Machine-learning estimates, not calculations

{"compound": "ferroelectric orthorhombic HfO₂", "system": "Nb_Hf-Mg_Hf", "method": "surrogate HSE", "E_b for Fermi level at the host's own trapped hole's level (isolated defects minus complex) [eV]": 0.29}
{"compound": "cubic In₂O₃", "system": "Cᵢ-Ca_In", "method": "ML-predicted HSE", "E_b for (Ca_In-Cᵢ)⁺ from Ca_In⁻ + Cᵢ²⁺ (isolated defects minus complex) [eV]": 1.36}
{"compound": "4H-SiC", "system": "Na_Si-Ag_Si", "method": "ML-estimated HSE", "remark": "shallow levels aren't counted", "transition level ε(3-/2-) measured down from the CBM [eV]": 1.12}
{"compound": "theta-Al₂O₃", "system": "V_Al-K_Al", "method": "ML-predicted HSE", "E_b for neutral defects (isolated defects minus complex) [eV]": 2.85}
{"compound": "tetragonal ZrO₂", "system": "interstitial Sb (Sbᵢ) diffusion, -1 charge state", "method": "ML-estimated r²SCAN", "migration barrier [eV]": 0.95}
{"compound": "beta-Ga₂O₃", "system": "Ta_Ga-F_O", "method": "ML-HSE", "E_b for (F_O-Ta_Ga)³⁺ from F_O⁺ + Ta_Ga²⁺ (isolated defects minus complex) [eV]": -1.01}
{"compound": "wurtzite GaN", "space_group": "P63mc", "system": "Cl on N's site next to F on N's site", "method": "estimated HSE", "E_b for Fermi energy at mid-gap (isolated defects minus complex) [eV]": -1.41}
{"compound": "C", "space_group": "Fd-3m", "system": "Se on C's site next to interstitial Mn", "method": "ML-predicted HSE", "E_b for (Se_C-Mnᵢ)⁻ from Se_C⁰ + Mnᵢ⁻ (isolated defects minus complex) [eV]": 2.19}